{"formula": "AgAlS2(101) on top of PtP2(100)", "xc": "ML-r2SCAN+rVV10 with HSE06 band edges", "valence offset (film less substrate) [eV]": -0.72}